{"formula": "orthorhombic IrB", "sg": "Cmcm", "case": "B_Ir + Ir_B antisite pair, charge: 0", "xc": "ML-r²SCAN", "antisite pair formation energy (nearby sites) [eV]": 4.77}
{"formula": "orthorhombic Nb15W", "sg": "Cmmm", "case": "W_Nb + Nb_W antisite pair, charge: 0", "xc": "ML-r²SCAN", "antisite pair formation energy (nearby sites) [eV]": -0.20}